Estimates, from a fitted model

# ML-estimated band gap [eV]
Ba0.8Sr0.2Ta2Bi2O9 is 3.7
Ba7P6H4O24 is 7.2
Ba2CaIn2As4 is 0.71
Zn0.63Mg0.37Ga2O4 is 4.7
SbOI0.04Br0.96 is 2.8
Mg3Te3Se2 is 1.6
RhIn5Te8 is 0.73
YAgSeS is 2.2
Ba3SnAs2Se8 (#62) is 1.2
LiBa0.04P0.96PtS4 is 2.0
Ti1.92Co0.08O3 is 0.29
SrHf0.03Ti0.97O3 is 3.2
MoS1.4Te0.6 is 1.5
SrCdSnS4 is 2.6
CdFe2Ag2GeSe6 is 1.3
Tb6Mg0.3Cd0.7Si2Se14 is 2.0